Estimates for ideal, clean interfaces

monoclinic MoTe2 (001)/Cu3Ge (001) junction by ML-predicted r2SCAN+rVV10 -> work of interfacial separation 0.82 J/m2
Ru5Si3 (010)/InPO4 (010) junction by ML-predicted r2SCAN+rVV10 (remark: this method failed a lab check: work of separation) -> work of interfacial separation 1.19 J/m2
film of CuPd (110) on HfSi (210) by ML-predicted r2SCAN+rVV10 (remark: this method has passed no lab check, and failed one on pairs that react) -> work of separation (WoS) 3.64 J/m2
ScAl3 (110)/Bi (0001) junction by ML-predicted r2SCAN+rVV10 -> work of interfacial separation 1.01 J/m2
Fe3C (010)/LuPd (100) junction by ML-predicted r2SCAN+rVV10 -> work of interfacial separation 3.27 J/m2
Fm-3m HfC(100) on P-31m Ta2N(10-10) by ML-predicted r2SCAN+rVV10 -> work of interfacial separation 2.96 J/m2
YGe (111)/PtSn (10-10) junction by ML-predicted r2SCAN+rVV10 -> work of interfacial separation 1.62 J/m2
Nb (110)/SnSe (100) [Pnma] junction by ML-predicted r2SCAN+rVV10 (remark: this method failed a lab check: work of separation) -> work of interfacial separation 2.24 J/m2
Nb3B2 (100)/Mo2GaC (10-10) junction by ML-predicted r2SCAN+rVV10 -> work of interfacial separation 3.77 J/m2
Pd (111)/K (110) junction by ML-predicted r2SCAN+rVV10 -> work of interfacial separation 1.52 J/m2
Fm-3m Al(111) on Fm-3m Ca(110) by ML-predicted r2SCAN+rVV10 -> work of interfacial separation 1.42 J/m2
LaPt2 (111)/Zn (0001) junction by ML-predicted r2SCAN+rVV10 -> work of interfacial separation 2.24 J/m2
CuAu3 (111)/SrCu2O2 (100) junction by ML-predicted r2SCAN+rVV10 (remark: this method failed a lab check: work of separation) -> work of interfacial separation 1.33 J/m2
K (110)/ε-GaSe (0001) junction by ML-predicted r2SCAN+rVV10 (remark: this method failed a lab check: work of separation) -> work of interfacial separation 0.5 J/m2
NbIr3 (111)/HoTl (111) junction by ML-predicted r2SCAN+rVV10 -> work of interfacial separation 3.55 J/m2
MgB2 (10-11)/TiN (100) junction by ML-predicted r2SCAN+rVV10 -> work of interfacial separation 1.7 J/m2
P63/mmc Mg(0001) on I4/mcm TiSb2(112) by ML-predicted r2SCAN+rVV10 -> work of interfacial separation 1.44 J/m2
TmNiSb (110)/InAs (110) junction by ML-predicted r2SCAN+rVV10 -> work of interfacial separation 1.85 J/m2
ScAl3 (111)/Cs2O (0001) junction by ML-predicted r2SCAN+rVV10 (remark: this method failed a lab check: work of separation) -> work of interfacial separation 0.51 J/m2
TaB (111)/CoSn2 (110) junction by ML-predicted r2SCAN+rVV10 -> work of interfacial separation 3 J/m2
W2C (111)/Ag2F (01-11) junction by ML-predicted r2SCAN+rVV10 -> work of interfacial separation 2.67 J/m2
Sn2S3 (001)/triclinic HfZrO4 (001) [baddeleyite (001)] junction by ML-predicted r2SCAN+rVV10 -> work of interfacial separation 0.57 J/m2
LiI (100)/Te (10-10) junction by ML-predicted r2SCAN+rVV10 -> work of interfacial separation 0.21 J/m2
film of Fe (110) on Mo2N (101) by ML-predicted r2SCAN+rVV10 (remark: this method has passed no lab check, and failed one on pairs that react) -> work of separation (WoS) 3.93 J/m2
Nb3B2 (110)/Mo2N (001) junction by ML-predicted r2SCAN+rVV10 -> work of interfacial separation 4.17 J/m2
Pm-3m LaPd3(111) on P63/mmc Sc2O2S(0001) by ML-predicted r2SCAN+rVV10 (remark: this method failed a lab check: work of separation) -> work of interfacial separation 1.06 J/m2
Pd7Se4 (110)/Zr2Se (010) junction by ML-predicted r2SCAN+rVV10 -> work of interfacial separation 3.15 J/m2
Nb (111)/K2Pt (111) junction by ML-predicted r2SCAN+rVV10 (remark: this method failed a lab check: work of separation) -> work of interfacial separation 2.13 J/m2
Fm-3m NiSi2(111) on Pm-3m VIr3(100) by ML-predicted r2SCAN+rVV10 -> work of interfacial separation 4.41 J/m2
AuI (001)/HfPdSn (100) junction by ML-predicted r2SCAN+rVV10 -> work of interfacial separation 0.95 J/m2
WSi2 (001)/Ni5Ge3 (100) junction by ML-predicted r2SCAN+rVV10 -> work of interfacial separation 4.1 J/m2
Fm-3m Cu(111) on P63/mmc Tl(10-11) by ML-predicted r2SCAN+rVV10 -> work of interfacial separation 1.73 J/m2